ML estimates for real and hypothetical materials (not simulated directly)

Formula  Space group  System  Functional  E_vac − E_CBM [eV]
NaP2  C2/m  (10-1) surface plane, from the bulk band edges  ML-r2SCAN meta-GGA  2.91
SrSi2  Pnma  (010) surface plane, from the bulk band edges  ML-r2SCAN meta-GGA  2.98
Y2O2Se  P-3m1  (10-10) surface plane, from the bulk band edges  ML-HSE06 hybrid DFT  3.00
AuAsO4  C2/c  (110) surface plane, from the bulk band edges  ML-r2SCAN meta-GGA  5.93
CaSiUO6  P312  (0001) surface, from the bulk band edges  ML-HSE06 hybrid DFT  2.68
Ca4PAt5  C2/m  (31-1) surface, from the bulk band edges  ML-r²SCAN+rVV10  2.60
Ba(OH)2  Pnma  (101) surface plane, from the bulk band edges  ML-HSE06 hybrid DFT  0.07
BaY(BO3)F2  P-62c  (10-12) surface, from the bulk band edges  ML-r2SCAN meta-GGA  0.74
Cd3MgS4  Pmn21  (100) surface plane, from the bulk band edges  ML-HSE06 hybrid DFT  4.15
Ag2TlAlTe4  I-4  (110) surface, from the bulk band edges  ML-HSE06 hybrid DFT  4.55
Mg2Si5N8  Cc  (010) surface plane, from the bulk band edges  ML-HSE06 hybrid DFT  1.29
Cd2CoTeO6  P21/c  (010) surface plane, from the bulk band edges  ML-HSE06 hybrid DFT  4.73
GeSrNa2Te4  P2/m  (111) surface plane, from the bulk band edges  ML-HSE06 hybrid DFT  4.06
BaMn(AsO4)F2  P21/c  (010) surface plane, from the bulk band edges  ML-r²SCAN+U  3.98
NaLuO2  R-3m  (10-11) surface plane, from the bulk band edges  ML-r²SCAN+U  -0.13
Na5HfAs3  P21/c  (10-2) surface plane, from the bulk band edges  ML-r2SCAN meta-GGA  1.64